Rough figures, taken from calculations and perturbed at random.

The short answer is that the approximate PBE0 binding energy (positive if they attract) (C_Al(+1) + v_Al(-1) → C_Al–v_Al(0)) for C on Al's site next to a vacancy of Al in α-Al2O3 (R-3c) (remark: v_Al can rearrange into a lower defect) is 1.97 eV.
For reference, the approximate DFT (r2SCAN) binding energy (positive if they attract) (O_N(+1) + Zr_Al(+1) → O_N–Zr_Al(+2)) for O on N's site next to Zr on Al's site in wurtzite AlN (P63mc) is -0.39 eV.
With the approximate hybrid DFT (HSE06) functional, the binding energy (positive if they attract) (Fermi level at the conduction band's bottom) for a Zr–Zr defect pair (Zr(Y)–Zr(Y)) in cubic yttrium(III) oxide (Ia-3) works out to about -0.01 eV.
In the approximate hybrid DFT (HSE06) description of a Mg–Be defect pair (Mg(C)–Be(C)) in diamond (carbon), the binding energy (positive if they attract) (Fermi level at mid-gap) is about 4.1 eV.
Approximate hybrid DFT (HSE06) puts the binding energy (positive if they attract) (Zn_Al(-1) + v_N(0) → Zn_Al–v_N(-1)) for a vacancy–Zn defect pair (V(N)–Zn(Al)) in wurtzite aluminum nitride at 0.80 eV.
The approximate PBE0 value of the binding energy (positive if they attract) (Al_Hf(-1) + Ti_Hf(-1) → Al_Hf–Ti_Hf(-2)) for a Ti–Al defect pair (Ti(Hf)–Al(Hf)) in m-hafnium dioxide is about -0.24 eV.
Within the approximate hybrid DFT (HSE06) approximation, the binding energy (positive if they attract) (S_O(+2) + S_O(+4) → S_O–S_O(+6)) for a S–S defect pair (S(O)–S(O)) in baddeleyite-type hafnium dioxide (remark: S_O–S_O(+6) may not be converged; the host may rearrange around S_O–S_O(+6); a level of S_O–S_O may be missing) takes the value about -0.76 eV.
